Machine-learning estimates, not calculations

With ML-estimated r2SCAN, we obtain for substitutional In on the C sublattice diffusing with a C vacancy, q = -1 in SiC (3C) a migration barrier of 5.71 eV.

Calculations on Ru_int carrying total charge 0 in Si2N2O (space group Cmc21) (orthorhombic) with ML-HSE06 yield a rate-limiting migration barrier of 0.76 eV.

With ML-HSE06, we obtain for Ga_int [-1] in silicon an energy barrier for diffusion (excluding formation) of 0.87 eV.

With ML-predicted r2SCAN, we obtain for diffusing Cr interstitials [+1] in bulk 2H-WSe2 a migration barrier of 0.94 eV.

With ML-predicted HSE06, we obtain for Ge_int^0 in ZnO (space group P63mc) (wurtzite) a long-range migration barrier of 0.89 eV.

Calculations on C on O moving with a neighbouring V_O with charge +2 in MgO (space group Fm-3m) (rock-salt) with surrogate r2SCAN yield a migration barrier of 2.85 eV.

With ML-r2SCAN, we obtain for interstitial Fe diffusion in Sc2O3 (space group Ia-3) (bixbyite, charge 0) a diffusion barrier of 0.93 eV.

With ML-estimated r2SCAN, we obtain for interstitial Co diffusion in GaN (space group P63mc) (wurtzite, charge 0) an activation energy for migration of 0.66 eV.

Calculations on I_int [+1] in hexagonal La2O3 with estimated HSE06 yield a migration barrier of 0.97 eV.

With ML-estimated HSE06, we obtain for the Fe interstitial with charge +3 in LiTaO3 (space group R3c) (rhombohedral) an activation energy for migration of 2.19 eV.

Calculations on Co migration by the interstitial mechanism in ZrO2 (space group P42/nmc) (tetragonal, charge 0) with ML-predicted HSE06 yield a hopping barrier for long-range diffusion of 1.56 eV.

Calculations on interstitial vanadium diffusion in polar orthorhombic HfO<sub>2</sub> (charge state +1) with estimated HSE06 yield a migration barrier of 2.48 eV.

With estimated r2SCAN, we obtain for the interstitial Zr atom with charge +4 in β-Si3N4 a migration enthalpy of 0.84 eV.

With surrogate r2SCAN, we obtain for Fe(i) carrying total charge +4 in α-Al2O3 a diffusion barrier of 4.31 eV.

With ML-predicted HSE06, we obtain for interstitially diffusing Sr [+2] in AlN (space group P63mc) (wurtzite) an activation energy for migration of 1.18 eV.

With estimated r2SCAN, we obtain for vacancy-assisted S on F sites (with V_F), q = 0 in fluorite CaF2 a migration enthalpy of 1.76 eV.